Output of a DFT surrogate (not calculations):

With an ML model of the study of a defect (r²SCAN, against HSE06's band edges, with one trapped carrier's self-interaction removed), we obtain for tellurium replacing silicon in Si3N4 (P31c) (remark: further charges may be stable) an energy of formation of the defect with the Fermi energy at the gap centre, in the growth limit that favours it of 6.77 eV.

With ML-r²SCAN with HSE06 band edges, we obtain for a CuS/N-terminated diamond (110) Schottky junction (remark: this method failed a lab check) an n-type barrier height of 2.36 eV.

With ML-DFT-r2SCAN, we obtain for a-SiTaOxNy (Si:Ta = 94:6, O:N = 68:32) (remark: a learned potential made the glass) an energy of formation of -2.20 eV/atom.

With ML-DFT-r2SCAN, we obtain for the (331) surface of Fe2NiGa (F-43m) a work function of 4.37 eV.

Calculations on the (011) surface of BaHoAgSe3 (Cmcm) with ML-DFT-r2SCAN yield a surface energy σ of 0.49 J/m2.

With ML-DFT-r2SCAN, we obtain for SrCaF4 (P4/mmm) (at 300 K) a lattice thermal conductivity without isotope scattering of 6.2 W/(m·K).

Calculations on Sb(0001) on Al-ended Ta2AlC(0001) (211 MAX structure) with ML-r²SCAN+rVV10 (remark: this method failed a lab check) yield a work of separation W_sep of 1.04 J/m2.

Calculations on a dilute N solute in Cr (Im-3m) with ML-DFT-r2SCAN yield an E_sol relative to the pure solute element of 1.14 eV.

Calculations on Hg2CdSe2S (Imm2) with ML-r²SCAN+rVV10 yield a bulk modulus K of 56 GPa.

With ML-DFT-r2SCAN, we obtain for a VRh/α-Ga2O3 (0001) Schottky junction an interface energy per unit area of 0.46 J/m2.

With ML-r²SCAN+rVV10, we obtain for the As16S17(10-1) surface (P2) a surface energy σ of 0.16 J/m2.

Calculations on Ti3CoAl5 (P-62m) with ML-DFT-r2SCAN yield an elastic shear modulus of 88 GPa.